Surrogate-model predictions for possibly hypothetical materials

With ML-r2SCAN+rVV10 shifted to the HSE06 gap, we obtain for C7H13V3O5 [P2_1, #4] a lowest photon energy with direct absorption coefficient α_dir ≥ 10 μm⁻¹ of 3.36 eV.

Calculations on RbYMgTe3 [Cmcm, #63] with ML-r2SCAN+rVV10 shifted to the HSE06 gap yield a lowest photon energy with direct absorption coefficient α_dir ≥ 10 μm⁻¹ of 3.09 eV.

With ML-r2SCAN shifted to the HSE06 gap, we obtain for Ba2Ga4PtN2O15 [I-42d, #122] a lowest photon energy with direct absorption coefficient α_dir ≥ 10 μm⁻¹ of 4.94 eV.

Calculations on Ge8F10Mn3N8O10 [P21/c] with ML-r2SCAN+rVV10 shifted to the HSE06 gap yield a lowest photon energy with direct absorption coefficient α_dir ≥ 10 μm⁻¹ of 4.87 eV.

With ML-r2SCAN+rVV10 shifted to the HSE06 gap, we obtain for C15H8BrNSe2 [P-1, #2] a lowest photon energy with direct absorption coefficient α_dir ≥ 10 μm⁻¹ of 2.63 eV.

Calculations on Y5Ti5O13 [P-1] with ML-r2SCAN+U shifted to the HSE06 gap yield a lowest photon energy with direct absorption coefficient α_dir ≥ 10 μm⁻¹ of 1.56 eV.

Calculations on Ca3TaP3O [Pnma, #62] with ML-r2SCAN+rVV10 shifted to the HSE06 gap yield a lowest photon energy with direct absorption coefficient α_dir ≥ 10 μm⁻¹ of 2.47 eV.

With ML-r2SCAN+rVV10 shifted to the HSE06 gap, we obtain for C6H8K2O8 [P21/c] a lowest photon energy with direct absorption coefficient α_dir ≥ 10 μm⁻¹ of 7.10 eV.

Calculations on Tl2CeAcSe4 [P2/m, #10] with ML-r2SCAN+rVV10 shifted to the HSE06 gap yield a lowest photon energy with direct absorption coefficient α_dir ≥ 10 μm⁻¹ of 4.35 eV.

With ML-r2SCAN shifted to the HSE06 gap, we obtain for GeBi2CdO6 [R3, #146] a lowest photon energy with direct absorption coefficient α_dir ≥ 10 μm⁻¹ of 4.34 eV.

With ML-r2SCAN shifted to the HSE06 gap, we obtain for Cs2Na2B10O17 [C2/c] a lowest photon energy with direct absorption coefficient α_dir ≥ 10 μm⁻¹ of 8.48 eV.

With ML-r2SCAN shifted to the HSE06 gap + SOC, we obtain for BiAlS3O12 [C2/c, #15] a lowest photon energy with direct absorption coefficient α_dir ≥ 10 μm⁻¹ of 5.43 eV.

Calculations on SbPS2Br6 [C222, #21] with ML-r2SCAN+rVV10 shifted to the HSE06 gap yield a lowest photon energy with direct absorption coefficient α_dir ≥ 10 μm⁻¹ of 3.16 eV.

With ML-r2SCAN+rVV10 shifted to the HSE06 gap, we obtain for FrGd2CuSeS3 [Cmcm, #63] a lowest photon energy with direct absorption coefficient α_dir ≥ 10 μm⁻¹ of 3.29 eV.

Calculations on Cs2Te [R3] with ML-r2SCAN+rVV10 shifted to the HSE06 gap yield a lowest photon energy with direct absorption coefficient α_dir ≥ 10 μm⁻¹ of 3.36 eV.

With ML-r2SCAN+U shifted to the HSE06 gap, we obtain for Ba6Hg7F26 [Immm, #71] a lowest photon energy with direct absorption coefficient α_dir ≥ 10 μm⁻¹ of 5.57 eV.